Output of a DFT surrogate:

ZrNiRuIn (space group #216) by ML-DFT-r2SCAN -> Poisson's ratio 0.349